Learned estimates of DFT results:

melt-quenched amorphous Ti–Si–H (29 at.% Ti, 59 at.% Si and 12 at.% H, 2.243 g/cc) was studied in ML-r²SCAN (remark: a learned potential made the glass), where its static relative permittivity equals 17.7.
melt-quenched amorphous B-Ti-O-N (cation ratio B:Ti = 69:31, N/(N+O) = 0.42) was studied in ML-r²SCAN (remark: a learned potential made the glass), where its static relative permittivity equals 10.4.